Surrogate-model predictions

Within ML-estimated r²SCAN+rVV10, the pyrochlore Bi$_{2}$Ir$_{2}$O$_{7}$(100)/cubic FeSi(110) interface (remark: this method failed a lab check: work of separation) is found to have a work of separation of 2.41 J/m2.
P-3m1 SiTe2(0001) on P63/mmc SrIn2P2(0001) was studied in ML-estimated r²SCAN+rVV10 (remark: this method failed a lab check: work of separation), where its work of separation equals 0.93 J/m2.
the bcc Mo(110)/tetragonal TiH$_{2}$(112) interface was studied in ML-estimated r²SCAN+rVV10, where its work of separation equals 3.18 J/m2.
Within ML-estimated r²SCAN+rVV10, the cubic ScAuSn(100)/orthorhombic Te$_{2}$SO$_{7}$(010) interface is found to have a work of separation of 0.77 J/m2.
the C15 MgCu$_{2}$(100)/orthorhombic BeSiN$_{2}$(010) interface was studied in ML-estimated r²SCAN+rVV10 (remark: this method failed a lab check: work of separation), where its work of separation equals 2.25 J/m2.
Within ML-estimated r²SCAN+rVV10, the orthorhombic Nb$_{3}$B$_{4}$(001)/4H SiC(10$\bar{1}$0) interface (remark: this method failed a lab check: work of separation) is found to have a work of separation of 4.46 J/m2.
an Ir(001)/B-terminated AlB$_{2}$(0001) (aluminium diboride type) stack was studied in ML-estimated r²SCAN+rVV10 (remark: this method has passed no lab check, and failed one on pairs that react), where its work of separation equals 4.55 J/m2.
the orthorhombic Ag$_{3}$Sn(001)/orthorhombic Sr$_{3}$Sn$_{2}$O$_{7}$(100) interface was studied in ML-estimated r²SCAN+rVV10 (remark: this method failed a lab check: work of separation), where its work of separation equals 0.68 J/m2.
Within ML-estimated r²SCAN+rVV10, the tetragonal CaO$_{2}$(001)/orthorhombic Te$_{2}$SO$_{7}$(010) interface is found to have a work of separation of 0.22 J/m2.
Within ML-estimated r²SCAN+rVV10, the cubic TiC(100)/rhombohedral NaHF$_{2}$(11$\bar{2}$0) interface (remark: this method failed a lab check: work of separation) is found to have a work of separation of 0.68 J/m2.
Within ML-estimated r²SCAN+rVV10, the TiSi$_{2}$(010) [Cmcm]/cubic VH$_{2}$(111) interface is found to have a work of separation of 2.81 J/m2.
Within ML-estimated r²SCAN+rVV10, the orthorhombic BaAg$_{2}$(011)/hexagonal WC(11$\bar{2}$0) interface is found to have a work of separation of 1.82 J/m2.
the C40 NbGe$_{2}$(10$\bar{1}$0)/cubic Co$_{2}$MnSi(110) interface was studied in ML-estimated r²SCAN+rVV10, where its work of separation equals 3.2 J/m2.
Within ML-estimated r²SCAN+rVV10, the tetragonal YSi$_{2}$(001)/trigonal Sm$_{2}$O$_{2}$Se(01$\bar{1}$1) interface (remark: this method failed a lab check: work of separation) is found to have a work of separation of 0.88 J/m2.
Within ML-estimated r²SCAN+rVV10, P63/mmc NbSe2(0001) on R-3m As(0001) is found to have a work of separation of 0.39 J/m2.
Within ML-estimated r²SCAN+rVV10, the cubic Sc$_{3}$InN(110)/pyrite-type PdSb$_{2}$(110) interface is found to have a work of separation of 2.88 J/m2.
Within ML-estimated r²SCAN+rVV10, the hexagonal ZnS(0001)A/cubic CeO$_{2}$(111) interface is found to have a work of separation of 0.76 J/m2.
the cubic HoTl(100)/fcc Pd(111) interface was studied in ML-estimated r²SCAN+rVV10, where its work of separation equals 4.38 J/m2.
Within ML-estimated r²SCAN+rVV10, Pnma ZrPtGe(100) on Fm-3m Ag(110) is found to have a work of separation of 2.61 J/m2.
Pnma SrHfO3(101) on Ibam SiS2(010) was studied in ML-estimated r²SCAN+rVV10, where its work of separation equals 0.42 J/m2.
a Ti(0001)/CaTiO$_{3}$(001) (orthorhombic perovskite type) stack was studied in ML-estimated r²SCAN+rVV10 (remark: this method failed a lab check: a work of adhesion's change between two substrates), where its work of separation equals 2.83 J/m2.
Within ML-estimated r²SCAN+rVV10, P63/mmc Ti3Al(0001) on Pnma K2SO4(100) (remark: this method failed a lab check: work of separation) is found to have a work of separation of 0.6 J/m2.
Im-3m Na(100) on R-3m RbYS2(0001) was studied in ML-estimated r²SCAN+rVV10 (remark: this method failed a lab check: work of separation), where its work of separation equals 0.49 J/m2.
Within ML-estimated r²SCAN+rVV10, the zircon-type YVO$_{4}$(100)/rhombohedral KLaO$_{2}$(0001) interface is found to have a work of separation of 0.53 J/m2.